Learned estimates of DFT results for real and hypothetical materials (not calculations)

1. tetragonal AlIn5Zr4 (No. 83): ML-DFT (r2SCAN) resistivity × MFP along the best axis 18 ×10⁻¹⁶ Ω m²